Within ML-r2SCAN+U, rhombohedral NiRh2TiO6 (No. 146) is found to have a bulk elastic modulus of 226 GPa. orthorhombic Zr3SnS (No. 62) was studied in ML-r2SCAN, where its bulk elastic modulus equals 119 GPa. triclinic InSiGeS (No. 1) was studied in ML-r2SCAN+rVV10, where its bulk elastic modulus equals 54 GPa. Within ML-r2SCAN, rhombohedral Sc3C2Cr2 (No. 166) is found to have a bulk elastic modulus of 104 GPa.